Within ML-DFT (r2SCAN), Zn2CuSr3 (space group P4/mmm) is found to have a R at λ = 633 nm of 53 %. Within ML-DFT (r2SCAN), Ta2O3F3 (space group Pmmn) is found to have a Debye-averaged speed of sound of 3.7 km s⁻¹. Within ML-r2SCAN+rVV10, amorphous Zr91W9 oxide (remark: a learned potential made the glass) is found to have an average bond length of 2.11 angstrom. Within ML-DFT (r2SCAN), BeZnPtFe (space group F-43m) is found to have a Fermi-level DOS including spin-orbit effects of 0.38 per eV per atom.